cubic MgLi2F4 (Fd-3m) by ML-r²SCAN+rVV10 -> net magnetic moment μ 0.00 Bohr magnetons per atom
junction between InSb0.0625As0.9375 and Al0.75Ga0.25As0.4375Sb0.5625 on GaAs0.1875Sb0.8125(001) by ML-HSE06 with spin–orbit coupling -> estimated energy gap of the first layer 0.22 eV
monoclinic Ti6N5 (C2/m) by ML-r2SCAN -> Im ε_inter at ħω = 0.75 eV 61
monoclinic Sr6Ho3As2OsO18 (P2_1/c) by ML-r2SCAN -> splitting between the top valence band and the next same-spin band 0.04 eV
C2/c CeW2O8(001) on I-42d CuGaSe2(110) by ML-r²SCAN+rVV10 -> minimum atom–atom distance between film and substrate 1.9 Å
tetragonal Bi2HgScBa (I-4m2) by ML-r²SCAN+rVV10 -> estimated band gap with SOC 0.0 eV
tetragonal Al4AgCu15 (P4/mmm) by ML-r2SCAN -> ρ_calc 7.9 g/cm3
LiFe(SO4)2 (C2/m), at 300 K by ML-r²SCAN+U -> lattice thermal conductivity along [001] 1.5 W/(m K)
AsTe2Se6 (C2/m) by ML-r2SCAN -> resistivity–mean free path product (ρλ) 45 ×10⁻¹⁶ Ω m²
rhombohedral Fe2GdSr3Ba6Si8 (R-3m) by ML-r2SCAN -> Im ε_inter at ħω = 5 eV 5.8
AlSeS (P1) by ML-r²SCAN+rVV10 -> estimated slope of E_g versus the natural logarithm of volume 0.7 eV
trigonal Rh10Ru5Al2Mn (P31m) by ML-r2SCAN -> r.m.s. Fermi speed 2.8 ×10⁵ m/s
monoclinic Mn2Ti6N (C2/m) by ML-r2SCAN -> Im ε_inter at ħω = 3 eV 18
monoclinic Ga3TaV6 (P2_1/m) by ML-r2SCAN -> charge-current spin polarization P_j 0 %
Sc3AuAl3Sn2 (Cm) by ML-r2SCAN -> abs. cross section per particle volume (small sphere in water, 700–1350 nm) 4.8 μm²/μm³
trigonal In4Ti8ON3 (P-3m1) by ML-r2SCAN -> N(E_F) 0.60 per eV per atom
C14H19FeNO2S2 (P-1) by ML-r²SCAN+rVV10 shifted to the HSE06 gap -> optical birefringence (λ → ∞) 0.15
LaGaAg2Sn2 (P3m1) by ML-r2SCAN -> N(E_F) 0.18 per eV per atom
monoclinic Sc3CS2 (C2/m) by ML-r2SCAN -> Im ε_inter at ħω = 5 eV 7.6
tetragonal Ga2Rh2Tb (I4/mmm) by ML-r2SCAN -> vibrational contribution to the free energy at 1000 K -424 meV per atom
trigonal Al3Ag2 (P-3m1) by ML-r2SCAN -> stiffness matrix element C33 168 GPa
Cr3Si/6H-SiC(000-1) Schottky contact by ML-r²SCAN with HSE06 band edges (remark: this method failed a lab check) -> p-type Schottky barrier height 1.8 eV
orthorhombic Rh3AgNi4Co4Ca2 (Immm) by ML-r2SCAN -> lowest plasmon energy 9 eV
tetragonal Ir8Sn8Zn5V3 (P4_2/m) by ML-r2SCAN -> width of the hyperbolic region 0.00 eV